Estimated by a model fitted to DFT

We ran ML-predicted r2SCAN+rVV10 on the ScAuSn (110)/CdZnTe2 (100) [zincblende (110)] interface and found that its work of separation is 1.53 J/m².
We ran ML-predicted r2SCAN+rVV10 on the cubic TaN (100)/KrF2 (101) interface (remark: this method failed a lab check: work of separation) and found that its work of separation is 5.01 J/m².
When the PtGe2 (010)/InAs (100) interface is calculated with ML-predicted r2SCAN+rVV10 (remark: this method failed a lab check: work of separation), the work of separation is 1.02 J/m².
When the InP (110)/CsPbF3 (110) interface is calculated with ML-predicted r2SCAN+rVV10, the work of separation is 0.51 J/m².
When Pnnm CrB4(001) on R-3m CdCN2(01-12) is calculated with ML-predicted r2SCAN+rVV10 (remark: this method failed a lab check: work of separation), the work of separation is 1.77 J/m².
We ran ML-predicted r2SCAN+rVV10 on the Ni2In3 (01-11)/ScAuSn (100) interface (remark: this method failed a lab check: work of separation) and found that its work of separation is 1.97 J/m².
When F-43m BAs(111)B on I4122 CdAs2(110) is calculated with ML-predicted r2SCAN+rVV10, the work of separation is 0.81 J/m².
We ran ML-predicted r2SCAN+rVV10 on the NbO (100)/Ca3PN (100) interface (remark: this method failed a lab check: work of separation) and found that its work of separation is 1.91 J/m².